Approximate values from a learned model for real and hypothetical materials (not first-principles results).

With ML-r2SCAN with HSE06 band edges, we obtain for Cl on S's site in RhSnS [P21/c] (in the growth that favours it most) (remark: further charges may be stable) a ΔE_f(q = -1) with the Fermi energy at the VBM of 2.19 eV.
With ML-r2SCAN with HSE06 band edges, we obtain for interstitial Na in HoNaSe2 [P212121] (in the growth that favours it most) (remark: further charges may be stable) a ΔE_f(q = -1) with the Fermi energy at the VBM of 4.83 eV.